Machine-learning estimates, not calculations

{"compound": "P3121 B2O3(01-11) on F-43m GaSb(110)", "method": "ML-estimated r2SCAN+rVV10", "work of separation [J/m²]": 0.2}
{"compound": "AuSn(10-11)/NbTe4(100) interface", "method": "ML-estimated r2SCAN+rVV10", "work of separation [J/m²]": 0.8}